Learned estimates of DFT results for possibly hypothetical materials:

ML-HSE06 on a learned potential's paths run on triclinic Ti2Si2O7 (space group P-1), vacancy-mediated oxygen self-diffusion, ion charge: -2, path: the easiest finished: migration barrier = 0.94 eV
ML-r2SCAN on a learned potential's paths run on cubic CdSe (space group F-43m), cadmium interstitial migration, ion charge: 2, path: the easiest finished: migration barrier = 0.51 eV
ML-HSE06 run on monoclinic Al2GaInS6 (space group C2/c) finished: estimated band gap = 2.38 eV
ML-r²SCAN run on trigonal GaTbRb3H9 (space group P-3) finished: bulk modulus = 18.4 GPa